Machine-learning estimates, not calculations

Formula  Case  Functional  Result
4H-SiC  F substituting for C and one Na atom in an interstitial position on neighbouring sites  estimated HSE06  neutral-state association energy 1.96 eV
wurtzite GaN  Be on Ga's site next to Hf on Ga's site  ML-HSE06  complex binding energy, Be_Ga(-1) + Hf_Ga(+1) → Be_Ga–Hf_Ga(0) 0.59 eV